At the ML-r2SCAN level, AuBaCaSi₃ in Fmmm shows a ħω_p (intraband, unscreened) of 1.67 eV.
At the ML-r2SCAN level, Ge₂TiW in Fm-3m shows a ħω_p (intraband, unscreened) of 4.39 eV.
At the ML-r2SCAN level, Co₃Rh₄Zr in I4/mmm shows a ħω_p (intraband, unscreened) of 4.18 eV.
According to ML-r2SCAN, Ca2ZnAg in Fm-3m has a ħω_p (intraband, unscreened) of 6.26 eV.
According to ML-r2SCAN, Ga₂InRh₂Sc in P-3m1 has a ħω_p (intraband, unscreened) of 5.21 eV.
According to ML-r2SCAN, Ga₂MoNb₈ in C2/m has a ħω_p (intraband, unscreened) of 3.34 eV.
According to ML-r2SCAN+rVV10, Ba₂CsPd in R3m has a ħω_p (intraband, unscreened) of 2.02 eV.
According to ML-r2SCAN, Fe₃Nb₂Zn in P6₃/mmc has a ħω_p (intraband, unscreened) of 2.68 eV.
According to ML-r2SCAN, Fe₂V₅ in I4/mmm has a ħω_p (intraband, unscreened) of 4.24 eV.
According to ML-r2SCAN, C₄Hf₈N₃ in C2/m has a ħω_p (intraband, unscreened) of 3.85 eV.
At the ML-r2SCAN level, LaNi₂Si₂ in P4/nmm shows a ħω_p (intraband, unscreened) of 4.36 eV.
According to ML-r2SCAN, LaMg₂Zn₂ in C2/m has a ħω_p (intraband, unscreened) of 4.31 eV.
At the ML-r2SCAN level, Zr3Mg4Al2 in C2/m shows a ħω_p (intraband, unscreened) of 3.00 eV.
At the ML-r2SCAN level, Au₆Ge₃Sr in R3 shows a ħω_p (intraband, unscreened) of 3.81 eV.
According to ML-r2SCAN, CoPd₂Zn in Pmmm has a ħω_p (intraband, unscreened) of 5.73 eV.
According to ML-r2SCAN, Ru₄VZr₃ in P2/m has a ħω_p (intraband, unscreened) of 3.80 eV.